Estimated by a model fitted to DFT

P21/c LaVO4(010) on P-3m1 Pr2O3(0001) / ML-r²SCAN+rVV10 / work of interfacial separation 1.1 J m⁻²